Surrogate-model predictions

Q: What does estimated HSE06 give for a single Si interstitial next to a single Mn interstitial in diamond cubic Si (Fd-3m)?
A: The E_B (neutral) is 2.36 eV.

Task: estimate the estimated HSE06 result for P occupying one Ga site directly beside O on the N sublattice in wurtzite GaN (remark: shallow levels aren't counted).
Answer: transition level below conduction band (+3/+1) 1.39 eV

Q: What does surrogate HSE06 give for La_Ga + V_Ga complex [-3] in GaP (F-43m) (zinc-blende)?
A: The migration energy is 2.51 eV.

Q: What does ML-estimated HSE06 give for a nearest-neighbor pair of a vacant Zr site and a vacancy on the Zr site in monoclinic ZrO2 (P21/c)?
A: The equilibrium binding energy at the host's own trapped hole's level is 1.06 eV.

Task: estimate the estimated HSE06 result for La on Mo's site next to Mg on Mo's site in bulk 2H-MoS2.
Answer: E_B (neutral) 1.46 eV

Task: estimate the surrogate HSE06 result for the first-neighbour pair formed by B at a site normally held by Si and a single C interstitial in beta-Si3N4.
Answer: complex binding energy for total charge 0 2.35 eV

Q: What does ML-HSE06 give for the Mo_La-W_Al complex in rhombohedral LaAlO3 (R-3c) (remark: shallow levels aren't counted)?
A: The ε(+4/+3) − E_V is 2.71 eV.

Q: What does ML-HSE06 give for a complex of a Se atom occupying an As site and an extra, interstitial K atom in zinc-blende GaAs?
A: The binding energy (Fermi level at the valence band's top) is -0.35 eV.

Q: What does ML-estimated r2SCAN give for Ge_C–V_C pair in rock-salt TiC?
A: The long-range migration barrier is 4.6 eV.

Q: What does estimated HSE06 give for a single Mg atom replacing Hf directly beside a single Sc atom replacing Si in zircon-type HfSiO4 (remark: shallow levels aren't counted)?
A: The E(0/-1) − E_VBM is 1 eV.

Task: estimate the surrogate HSE06 result for the Mn_Al substitutional defect paired with the V_N defect at nearest-neighbour distance in wurtzite AlN.
Answer: binding energy for Mn_Al(+1) + v_N(+1) → Mn_Al–v_N(+2) 0.8 eV

Q: What does estimated HSE06 give for S in interstitial configuration, q = +2 in WSe2 (P63/mmc) (bulk 2H)?
A: The migration enthalpy is 1.27 eV.

Q: What does ML-HSE06 give for substitutional Fe on the Hf site with Zr on the Hf sublattice as its nearest neighbour in ferroelectric orthorhombic HfO2 (remark: shallow levels aren't counted)?
A: The transition level above valence band (0/-1) is 1.34 eV.

Task: estimate the ML-predicted HSE06 result for the Fe_Al-Hf_Al pair in α-Al2O3 (remark: shallow levels aren't counted).
Answer: thermodynamic charge transition level (-1/-2) from the valence band 7.43 eV

Q: What does ML-predicted HSE06 give for the 1NN complex of a vacant Zr site with the Mg-on-Zr substitution in ZrSiO4 (I41/amd) (remark: shallow levels aren't counted)?
A: The thermodynamic charge transition level (0/-1) from the valence band is 1.18 eV.

Q: What does estimated r2SCAN give for As_O bound to a nearest-neighbour O vacancy carrying total charge +3 in wurtzite BeO?
A: The rate-limiting migration barrier is 3.05 eV.